Machine-learning estimates, not calculations

## Pm-3m MgAu(111) grown on Fm-3m Pd(100)
ML-estimated r2SCAN+rVV10 results
work of separation: 3.1 J/m²

## P4/mmm MnIr(110) grown on Pbca ZnAs(001)
ML-estimated r2SCAN+rVV10 results
remark: this method failed a lab check: work of separation
work of separation: 2.5 J/m²